Output of a DFT surrogate for possibly hypothetical materials (not first-principles results).

[ML-hybrid DFT (HSE06)] triclinic Ga4CON2 (P-1, No. 2): optical permittivity ε_opt = 5.30
[ML-DFT (r2SCAN)] tetragonal Mg4ZnCuF12 (I-4, No. 82): high-frequency dielectric constant ε_∞ (r2SCAN) = 2.22
[ML-hybrid DFT (HSE06)] tetragonal SrSO4 (strontium sulfate) (I41/a, No. 88): optical permittivity ε_opt = 2.61
[ML-DFT (r2SCAN)] tetragonal RbSrLi3Ho2PtO9 (I-4, No. 82): optical permittivity ε_opt = 6.07
[ML-DFT (r2SCAN)] rhombohedral La3LuZr4O14 (R-3m, No. 166): high-frequency dielectric constant ε_∞ (r2SCAN) = 4.44
[ML-hybrid DFT (HSE06)] Rb3NbS4 (Pbcm): optical permittivity ε_opt = 3.51
[ML-hybrid DFT (HSE06)] tetragonal Cu2MoTe4 (I-42m, No. 121): optical permittivity ε_opt = 10.8
[ML-DFT (r2SCAN)] tetragonal MnAlCN11 (I4, No. 79): high-frequency dielectric constant ε_∞ (r2SCAN) = 3.37
[ML-hybrid DFT (HSE06)] orthorhombic MnSe (manganese selenide) (Amm2, No. 38): optical permittivity ε_opt = 6.11
[ML-HSE06, on the structure from r2SCAN+U] Ca2MnO4 (I41/acd): optical permittivity ε_opt = 4.93
[ML-DFT (r2SCAN)] Sr2Ca(ScO3)2 (C2/m): optical permittivity ε_opt = 3.74
[ML-r2SCAN+U] orthorhombic Y2Ni2O5 (Pmc21, No. 26): optical permittivity ε_opt = 4.70
[ML-DFT (r2SCAN)] monoclinic Ba12Hf6Zr5TiO36 (C2/m, No. 12): optical permittivity ε_opt = 4.54
[ML-hybrid DFT (HSE06)] monoclinic GdHfTaO6 (P21/c, No. 14): optical permittivity ε_opt = 4.20
[ML-hybrid DFT (HSE06)] cubic SrY2O4 (strontium yttrium oxide) (Fd-3m, No. 227): optical permittivity ε_opt = 3.32
[ML-r2SCAN and r2SCAN+rVV10] trigonal Ba2MgS3 (P-3m1, No. 164): optical permittivity ε_opt = 4.91
[ML-r2SCAN+rVV10 and HSE06] monoclinic BiH2SClO (Cm, No. 8): optical permittivity ε_opt = 4.85
[ML-hybrid DFT (HSE06)] Sr2LaAs3O9 (C2/m): optical permittivity ε_opt = 3.38
[ML-hybrid DFT (HSE06)] orthorhombic TlCuTiS3 (Cmcm, No. 63): optical permittivity ε_opt = 10.5
[ML-r2SCAN and HSE06] Li5La4Si4O16F (I-4): optical permittivity ε_opt = 3.04
[ML-DFT (r2SCAN)] monoclinic AgSr2InS4 (Cm, No. 8): optical permittivity ε_opt = 5.42
[ML-r2SCANh] hexagonal YPO4 (yttrium phosphate) (P-62m, No. 189): optical permittivity ε_opt = 2.95
[ML-DFT (r2SCAN)] triclinic Ba3SrSb2O9 (P-1, No. 2): high-frequency dielectric constant ε_∞ (r2SCAN) = 3.60
[ML-DFT (r2SCAN)] defect chalcopyrite zinc aluminum selenide: high-frequency dielectric constant ε_∞ (r2SCAN) = 5.64
[ML-r2SCAN+U and HSE06] triclinic BaFeP2O7 (P-1, No. 2): optical permittivity ε_opt = 2.82
[ML-DFT (r2SCAN)] tetragonal CsMgTaO4 (I-4, No. 82): optical permittivity ε_opt = 2.55
[ML-HSE06, on the structure from r2SCAN+rVV10] monoclinic Fe3Se4S2 (Pm, No. 6): optical dielectric constant ε_∞ calculated with HSE06 = 14.0
[ML-hybrid DFT (HSE06)] monoclinic KLa2AlTa2O10 (C2/c, No. 15): optical permittivity ε_opt = 3.62
[ML-hybrid DFT (HSE06)] orthorhombic La3CrS6 (Pnnm, No. 58): optical permittivity ε_opt = 7.39
[ML-r2SCAN+U and HSE06] monoclinic V2Fe2AsH2O11 (P21/c, No. 14): optical permittivity ε_opt = 4.15
[ML-DFT (r2SCAN)] rhombohedral LiBiSe2 (R-3m, No. 166): high-frequency dielectric constant ε_∞ (r2SCAN) = 11.1
[ML-DFT (r2SCAN)] triclinic Cu6Sb4S9 (P1, No. 1): high-frequency dielectric constant ε_∞ (r2SCAN) = 13.4